Estimates, from a fitted model

# ML-estimated mean atomic volume [Å³]; ML-estimated CTE [10⁻⁶ K⁻¹]; ML-estimated temperature of fusion [kelvin]; ML-estimated bulk modulus [GPa]
La3AlCoS7 = 22.4, 11, 1670, 61
SrPbYBiO6 = 14.83, 10, 1712, 121
Bi1.3In0.7Se3 = 27.5, 14, 1004, 41.5
Nd9Al3FeNi3Se22 = 23.4, 11, 1478, 60
Ca3HfNi = 29.5, 18, 907, 34.9
Lu2Ta6V2Zn3O26 = 11.62, 6.1, 1653, 171
C2/c K5P2C4H13O16 = 11.54, 31, 633, 22.6
Zr2MnRh5C2 = 13.60, 9, 1829, 217
NaCs2TbF6 elpasolite = 18.71, 31, 1213, 36.3
Si0.1Ge0.9Se = 24.0, 14, 800, 32.6
Ca2P1.8As0.2O7 = 12.48, 10, 1566, 93
V4Ag2S11 = 17.92, 15, 1120, 53
Pnma LiCaCd = 26.3, 26, 758, 28.4
NdGa8Cu4 = 15.64, 17, 1039, 102
DyMgAg0.96Ge0.04 = 23.3, 16, 1085, 59
La5Te3I = 32.3, 13, 1784, 53
Mn3Al2Ga6Cu28 = 12.71, 16, 1092, 129
CeLaCo2 = 21.5, 11, 1082, 56
Si4BH4F2 = 14.55, 20, 521, 18.1
Sc3Rh2 = 18.87, 11, 1577, 115
lithium thulium oxide (R-3m) = 12.33, 13, 2208, 108
BaNaYTe3 = 34.1, 19, 1465, 30.4
Ag2SnInF7 = 15.34, 23, 729, 40.7
AgH15C12N2O7 = 9.71, 27, 445, 13.7